Machine-learning estimates, not calculations

Calculations on Ca(110) on CoB(210) with ML-r²SCAN+rVV10 yield a work of separation per unit area of 2.6 J m-2.

With ML-r²SCAN+rVV10, we obtain for the K(110)/Ta-ended Ta2B(001) interface (remark: this method has passed no lab check, and failed one on pairs that react) an interface separation energy of 1.1 J m-2.

With ML-r²SCAN+rVV10, we obtain for YAg(100) on TiAl(110) a work of separation per unit area of 2.5 J m-2.

With ML-r²SCAN+rVV10, we obtain for VTc(111) on Y5Ge3(0001) a work of separation per unit area of 3.3 J m-2.